According to ML-r²SCAN, Ca2TiGeO6 (P2_1) has a hole mass of 3.3 m_e. At the ML-r²SCAN level, a dilute Mn solute in Sr (P63/mmc) shows a heat of solution from its element of 0.94 eV.